Estimated by a model fitted to DFT

formula, functional, remark, work of separation [J/m²]
Pm-3m TlBr(110) on Pnma Ca3AsN(100), ML-predicted r2SCAN+rVV10, -, 0.97
Ni3Se2(10-11) (R32) deposited on NbSi2(0001) (P6222), ML-predicted r2SCAN+rVV10, -, 2.5
Im-3m Li(111) on I4/mcm W5Si3(110), ML-predicted r2SCAN+rVV10, -, 2.45
Ta(110) on B-ended ScB2(11−21) (aluminium diboride structure), ML-predicted r2SCAN+rVV10, "this method has passed no lab check, and failed one on pairs that react", 5.24
Fm-3m ScB12(111) on Pm-3m YMg(100), ML-predicted r2SCAN+rVV10, -, 4.46
Sc(0001)/Ta-terminated Ta2N(10−11) stack, ML-predicted r2SCAN+rVV10, "this method has passed no lab check, and failed one on pairs that react", 3.99
SrPd5(10-10) (P6/mmm) deposited on Ti3InN(110) (Pm-3m), ML-predicted r2SCAN+rVV10, -, 5.05
CuBSe2(101) (I-42d) deposited on InPO4(011) (Cmcm), ML-predicted r2SCAN+rVV10, -, 0.78
Cr(110)/RuO2(110) stack, ML-predicted r2SCAN+rVV10, "this method has passed no lab check, and failed one on pairs that react", 4.23
Fd-3m Ti2C(100) on Pm-3m TiTc(110), ML-predicted r2SCAN+rVV10, -, 4.1
NbSi2(10-11) (P6222) deposited on SnS(100) (Pnma), ML-predicted r2SCAN+rVV10, this method failed a lab check: work of separation, 1.02
Pm-3m KMgF3(110) on P-4m2 InGaP2(112) [zincblende (110)], ML-predicted r2SCAN+rVV10, -, 0.84
Cd(0001)/N-terminated tungsten carbide-type TaN(0001) stack, ML-predicted r2SCAN+rVV10, "this method has passed no lab check, and failed one on pairs that react", 1.53
Pm-3m HfIr3(100) on Pm-3m FeRh(110), ML-predicted r2SCAN+rVV10, -, 5.13
Er(0001) (P63/mmc) deposited on MoSi2(110) (I4/mmm), ML-predicted r2SCAN+rVV10, -, 3.62
InSb(110) (F-43m) deposited on RbDyO2(10-11) (R-3m), ML-predicted r2SCAN+rVV10, -, 0.79
Ta2Si(211) (I4/mcm) deposited on TaC(100) (Fm-3m), ML-predicted r2SCAN+rVV10, -, 2.94
CoSi(110) (P213) deposited on CoGa(110) (Pm-3m), ML-predicted r2SCAN+rVV10, -, 2.91
In(001) (I4/mmm) deposited on ZrTe(10-10) (P-6m2), ML-predicted r2SCAN+rVV10, -, 0.62
BaMoO3(100) (Pm-3m) deposited on ZnSe2(100) (Pa-3), ML-predicted r2SCAN+rVV10, this method failed a lab check: work of separation, 1.13
VTc(111) (Pm-3m) deposited on Cu2SnTe3(121) (Imm2), ML-predicted r2SCAN+rVV10, -, 3.4
Ti2GaC(0001) (P63/mmc) deposited on ScPt3(100) (Pm-3m), ML-predicted r2SCAN+rVV10, -, 5.59
MoO2(101) (P42/mnm) deposited on NiS(10-11) (R3m), ML-predicted r2SCAN+rVV10, -, 1.79
Ta(110)/MoO2(−101) stack, ML-predicted r2SCAN+rVV10, "this method has passed no lab check, and failed one on pairs that react", 3.95
Ni(111) on Ta-ended Ta2N(0001) (ε-Fe2N structure), ML-predicted r2SCAN+rVV10, "this method has passed no lab check, and failed one on pairs that react", 5.64
Cu3Au(111) (Pm-3m) deposited on Ni2In3(10-10) (P-3m1), ML-predicted r2SCAN+rVV10, -, 2.6
DyH2(110) (Fm-3m) deposited on Ti2AlC(0001) (P63/mmc), ML-predicted r2SCAN+rVV10, -, 2.26
MgAg(110) (Pm-3m) deposited on Sc2S3(001) (Fddd), ML-predicted r2SCAN+rVV10, this method failed a lab check: work of separation, 0.91
Ta2N(10-10) (P-31m) deposited on Lu2WO6(101) (P2/c), ML-predicted r2SCAN+rVV10, this method failed a lab check: work of separation, 3.1
Pd(111)/V-terminated V3Si(001) stack, ML-predicted r2SCAN+rVV10, "this method has passed no lab check, and failed one on pairs that react", 4.4
Pm-3m HoTl(100) on I4/mcm W5Si3(110), ML-predicted r2SCAN+rVV10, -, 3.55
NiSi2(111) (Fm-3m) deposited on BiVO4(110) (C2/c), ML-predicted r2SCAN+rVV10, this method failed a lab check: work of separation, 1.41